crystal	method	remark	result
amorphous As25Ge45Te30	ML-r²SCAN with HSE06's shift	a learned potential made the glass; this method failed a lab check	predicted band gap energy by the Tauc method 0.39 eV
non-crystalline zinc tin indium oxide (Sn/(Zn+Sn+In) = 0.31, In/(Zn+Sn+In) = 0.23)	ML-r²SCAN+rVV10	a learned potential made the glass	density (d) 6.35 g cm⁻³